According to ML-r²SCAN+rVV10, RbLiBi2Se4 in P2/m, No. 10 has a bulk modulus B of 39.5 GPa.
According to ML-r²SCAN+rVV10 with HSE06 band edges, LiF(100) on a Cu3TaSe4(100) substrate has a VBM of LiF relative to Cu3TaSe4 of -4.54 eV.
According to ML-GGA-PBEsol, CaPdMg5 in Imm2, No. 44 has a bulk modulus B of 43.3 GPa.
At the ML-r²SCAN level, SrAgIn3 in Cmcm, No. 63 shows a free-carrier plasma frequency of 5.05 eV.
At the ML model of a dielectric-dependent hybrid + SOC level, β-AlIn0.25Ga0.75O3/β-Ga2O3 on β-Al1.5Ga0.5O3(010) (remark: this method failed a lab check) shows a VBM of β-AlIn0.25Ga0.75O3 relative to β-Ga2O3 of -0.03 eV.
At the ML-r²SCAN+rVV10 level, Ca2Ga2Se5 in P-3m1, No. 164 shows an average lattice thermal conductivity κL at room temperature without isotope scattering (Boltzmann transport equation, r2SCAN) of 6.2 W/m-K.
According to ML-r²SCAN, Al2Ag2PbO5 in Immm has an ion-clamped dielectric constant of 5.16.
According to ML-r²SCAN, a Mg2GaSbN4(110) slab in I-42m, No. 121 (from the bulk band edges) has an ionization potential (IP) of 5.51 eV.